Estimates from a network trained on simulations for materials that may not exist (not simulated directly):

We ran ML-r2SCAN+rVV10 on tin ditelluride [Fdd2] and found that its modulus of elasticity in shear is 7.0 GPa.

When Nb₂Mo₂O₁₁ (001) [P2₁2₁2] is calculated with ML-r2SCAN+rVV10, the IP is 8.35 eV.